{"formula": "silver thioaluminate", "sg": "I-42d", "case": "S_{Al} center", "xc": "ML-r²SCAN with HSE06 band edges", "remark": "further charges may be stable", "transition level above valence band (+1/0) [eV]": 0.7}
{"formula": "NaAsSe2", "sg": "Cc", "case": "As on Na's site", "xc": "ML-r²SCAN with HSE06 band edges", "remark": "further charges may be stable", "transition level above valence band (+1/0) [eV]": 1.3}
{"formula": "zinc germanium diphosphide", "sg": "I-42d", "case": "Nb_{Ge} center", "xc": "ML-HSE06", "remark": "further charges may be stable", "transition level above valence band (+1/0) [eV]": 0.5}
{"formula": "radium oxide", "sg": "Fm-3m", "case": "Ba_{Ra} center", "xc": "ML-HSE06", "remark": "further charges may be stable", "transition level above valence band (+1/0) [eV]": 0.1}
{"formula": "AgZnAlF6", "sg": "P-31c", "case": "Zn_{Ag} center", "xc": "ML-r²SCAN with HSE06 band edges", "remark": "further charges may be stable", "transition level above valence band (+1/0) [eV]": 3.9}
{"formula": "MgAl2SiN4", "sg": "I-42m", "case": "Si_{Al} center", "xc": "ML-HSE06", "remark": "further charges may be stable", "transition level above valence band (+1/0) [eV]": 4.5}
{"formula": "gallium sesquitelluride", "sg": "Cc", "case": "I_{Te} center", "xc": "ML-r²SCAN+rVV10 with HSE06 band edges", "remark": "further charges may be stable", "transition level above valence band (+1/0) [eV]": 1.2}
{"formula": "PtSi64", "sg": "P-43m", "case": "Vac_{Si} center", "xc": "ML-r²SCAN with HSE06 band edges", "remark": "further charges may be stable", "transition level above valence band (+1/0) [eV]": 0.1}
{"formula": "SrBe4O5", "sg": "Pnna", "case": "Al_{Be} center", "xc": "ML-HSE06", "remark": "further charges may be stable", "transition level above valence band (+1/0) [eV]": 5.6}
{"formula": "Li7DyIn2O8", "sg": "C2", "case": "O_{i} center", "xc": "ML-HSE06", "remark": "further charges may be stable; 4f levels left out", "transition level above valence band (+1/0) [eV]": 0.8}
{"formula": "manganomanganic oxide", "sg": "P4_2/mbc", "case": "F_{O} center", "xc": "ML-HSE06", "remark": "further charges may be stable", "transition level above valence band (+1/0) [eV]": 2.1}
{"formula": "Bi2P4O13", "sg": "C2/c", "case": "Te_{Bi} center", "xc": "ML-r²SCAN with HSE06 band edges", "remark": "further charges may be stable", "transition level above valence band (+1/0) [eV]": 3.3}